Estimates, from a fitted model

# ML-estimated bandgap [eV]; ML-estimated room-temperature thermal conductivity [W/(m K)]; ML-estimated Young's modulus [GPa]; ML-estimated volume per atom [Å³]
Ni0.93Fe0.07O: 3.69 15.1 223 9.20
CrPb0.85Zn0.15O4: 2.27 1.49 53 14.44
BiCo2O6Zr: 1.91 2.50 169 11.85
Pt0.92Pd0.08Se: 0.70 4.68 76 19.67
Ba0.95Sr0.05O: 4.22 1.52 94 21.1
Hf(SeO4)2: 4.72 3.34 93 13.38
SnZr0.8Ti0.2Se3: 0.86 0.85 44.9 25.5
SbBr: 1.12 1.03 20.5 32.9
Er3Fe3O13Si2: 2.45 3.71 184 11.50
EuZn3Fe4O12: 1.00 4.61 208 10.25
SeO0.08S0.92: 2.13 1.30 16.3 26.7
Ba4Al6O13 [Iba2]: 6.04 2.59 102 15.51
Ga3O13PZr3: 5.26 2.74 172 11.59
ZrHg3S2I6: 1.92 0.364 21.8 34.6
KSe3YZn: 2.54 1.41 45.0 27.2
HfSSe: 1.51 6.0 62 23.6
ZnHf0.2Sc1.8Se4: 1.31 1.93 72 23.7
Ba5CoAs2Se2O15: 3.11 1.40 74 15.78
As3K3Sb2Te6Zn6: 1.08 0.76 35.7 29.6
Ca0.2Ni0.8NbNO2: 1.68 3.53 241 10.84
Bi2O9Sr3Te: 2.56 1.05 121 15.16
TiS5: 0.98 2.88 36.2 20.9
Ag2Sn(SbS3)2: 1.55 0.481 40.5 23.1
Hg4Cd0.7Be0.3Ga2Te8: 0.81 0.66 41.3 31.5
DyEuLiTe3: 1.50 1.13 53 30.3
AgCd2InS4: 1.87 2.00 44.8 24.7
LiLuP2S6: 2.97 1.41 45.6 20.9
As0.1P0.9: 0.39 9.0 54 19.95
Cu3NbS3.98Se0.02: 2.59 3.94 62 20.3
BN0.99S0.01: 5.95 314 665 6.95
CeTe3Tm: 0.65 0.80 61 31.9
AgCeCuS3 [Pnma]: 1.50 0.93 62 20.9